Compound	Functional	Remark	Work of separation (WoS) [J/m^2]
cubic VN(100) on orthorhombic Zn2PN3(100)	ML-r2SCAN+rVV10	this method failed a lab check	1.48